ML estimates for known or invented materials (not simulated directly):

ML-r2SCAN run on Zn24Ge7Au7C4 (I4/mmm) finished: localised surface plasmon Q factor (−ε1/ε2) for 633 nm light = 0.1
ML-r2SCAN run on tetragonal Ni2RhGa (P4/mmm) finished: localised surface plasmon Q factor (−ε1/ε2) for 633 nm light = 0.2
ML-r2SCAN run on CaNp2Ni4Ga2 (C2/m) finished: localised surface plasmon Q factor (−ε1/ε2) for 633 nm light = 0.1
ML-r2SCAN run on tetragonal Mg4PtIn3 (P4/mmm) finished: localised surface plasmon Q factor (−ε1/ε2) for 633 nm light = 1.6
ML-r2SCAN run on cubic ScRhIrZn (F-43m) finished: localised surface plasmon Q factor (−ε1/ε2) for 633 nm light = 0.2
ML-r2SCAN run on orthorhombic Sr3Pd2Ga3 (Cmcm) finished: localised surface plasmon Q factor (−ε1/ε2) for 633 nm light = 0.6
ML-r2SCAN run on hexagonal LuPtPb (P-62m) finished: localised surface plasmon Q factor (−ε1/ε2) for 633 nm light = 0.0
ML-r2SCAN run on Ga2TaCu (P4/mmm) finished: localised surface plasmon Q factor (−ε1/ε2) for 633 nm light = 0.0